# Output of a DFT surrogate (not calculations)

ML-HSE06 + SOC predicts that In0.75Ga0.25As/In0.125Al0.8125Ga0.0625As0.5625Sb0.4375 on InP(110) (remark: this method failed a lab check) has a CBO (second layer relative to the first layer) of 0.98 eV.

ML-r2SCAN+rVV10 gives cubic YbHg(100)/B1 CdO(100) (remark: this method failed a lab check) an ideal work of separation of 2.57 J m⁻².

ML-r2SCAN+rVV10 with HSE06 band edges gives monolayer α-In2Se3 (octahedral In down) on Ti(10-10) (remark: this method failed a lab check) a φBn of 0.07 eV.

ML-r2SCAN with HSE06's shift predicts that glassy Al₀.₄₉Si₀.₃₁Bi₀.₂O₁.₆₆ (remark: a learned potential made the glass; this method failed a lab check) has a predicted Tauc band gap of 4.52 eV.

an ML model of a learned potential gives glassy aluminum tantalum lanthanum oxynitride (Al₀.₈₁Ta₀.₁₂La₀.₀₇O₁.₀₀₅N₀.₄₁) a dens. of 4.25 g/cm^3.

ML-r2SCAN+rVV10 with HSE06 band edges gives a Mn5Si3-type Ti₅Si₃(0001)/β-Li₃Sb(110) Schottky contact, fit 3 (remark: this method failed a lab check) a φBn of 0.38 eV.

ML-r2SCAN+rVV10 gives glassy Ti₀.₆₅Mg₀.₂₇K₀.₀₈O₁.₆₁ (remark: a learned potential made the glass) a formation energy per atom (E_form) of -3.22 eV per atom.

ML-r2SCAN+rVV10 predicts that C₁₇H₁₃FSc₂OS [P1̄, #2] has an electron effective mass m* of 6.7 mₑ.